However they are worded, all statements below give machine-learned estimates of the named method's results, not calculations or measurements. Some random noise has been added.

The entry for interstitial Fe next to interstitial Fe in h-BN (P63/mmc) records the ML-estimated HSE06 pair binding energy (neutral defects, energy released on pairing) as 1.4 eV.
For the binding energy (positive if they attract) (between neutral defects) for an Au-for-Ga substitution complexed with a Li-for-Zn substitution in InGaZnO4 (P2/m, long-range-ordered alloy), the ML-estimated HSE06 value is about 0.72 eV.
Density functional theory with ML-estimated HSE06 puts the binding energy of the complex (> 0 is attractive) for neutral defects for a defect pair of a Ni substitutional on Ga and a Zr substitutional on Ga in alpha-GaN at 1.1 eV.
Density functional theory with ML-estimated HSE06 puts the binding energy (energy released when two neutral defects form a neutral pair) for a defect pair in 1L-WS2 with H on the S sublattice next to Ta substituting for W at 1.00 eV.
ML-estimated HSE06 predicts the Eb (energy released on pairing) for neutral defects for Pt at the Sr position next to Te at the O position in tetragonal strontium titanium trioxide (I4/mcm, #140) to be about 2.37 eV.
The ML-estimated HSE06 data give the E<sub>b</sub> for neutral pair from neutral constituents (positive means attraction) for a complex of a substitutional silicon impurity at the phosphorus site and a substitutional bromine impurity at the phosphorus site (Si<sub>P</sub>–Br<sub>P</sub>) in 3C-gallium phosphide as 2.29 eV.
ML-estimated HSE06 binding energy (positive if they attract) (between neutral defects) for As on O's site next to As on O's site in monoclinic ZrO2 (P21/c): 0.7 eV.
